NiMnO4·3H2O (P63mc) by ML-HSE06 => predicted E_gap 3.00 eV
CdCu2PbP4 (I-4) by ML-HSE06 => predicted E_gap 0.06 eV
Sr2YPuO6 (P21/c) by ML-HSE06 => predicted E_gap 3.25 eV
Na3TaS4 (P-43m) by ML-HSE06 => predicted E_gap 4.22 eV
Li3CuO3 (P42/mnm) by ML-HSE06 => predicted E_gap 2.98 eV
Sn2GeSb2 (R-3m) by ML-HSE06 => predicted E_gap 0.00 eV
B9H10N2S (P-1) by ML-HSE06 => predicted E_gap 4.43 eV
Ca2Mg4Si3O12 (P31m) by ML-HSE06 => predicted E_gap 5.99 eV
Ba2Zn3CdO6 (P63/mcm) by ML-HSE06 => predicted E_gap 3.01 eV
K6ICl5 (C2/m) by ML-HSE06 => predicted E_gap 5.68 eV
Mn2TeF8 (C2/m) by ML-HSE06 => predicted E_gap 3.37 eV
K2BiPaO6 (Fm-3m) by ML-HSE06 => predicted E_gap 3.10 eV
BaSr2Ti2O7 (I4/mmm) by ML-HSE06 => predicted E_gap 3.39 eV
SnPBr (P3m1) by ML-HSE06 => predicted E_gap 1.68 eV
La7B7WO24 (P2) by ML-HSE06 => predicted E_gap 4.71 eV
BH5S8IO4F3 (P-1) by ML-HSE06 => predicted E_gap 3.06 eV
KTlSnBr6 (Cm) by ML-HSE06 => predicted E_gap 2.78 eV
LiNd(SO4)2 (P21/c) by ML-HSE06 (remark: 4f levels left out) => predicted E_gap 7.61 eV
Li2Al4Si2Ge3Se10 (Imm2) by ML-HSE06 => predicted E_gap 1.30 eV
Ba2AsBr (R-3m) by ML-HSE06 => predicted E_gap 1.76 eV
CuSeO4 (Pnma) by ML-HSE06 => predicted E_gap 3.87 eV
Sr3In2O6 (P31) by ML-HSE06 => predicted E_gap 2.92 eV
Hf3Pt2CuAuSn2 (P-1) by ML-HSE06 => predicted E_gap 0.27 eV
Al2GeIr3Ru3O14 (Pc) by ML-HSE06 => predicted E_gap 1.04 eV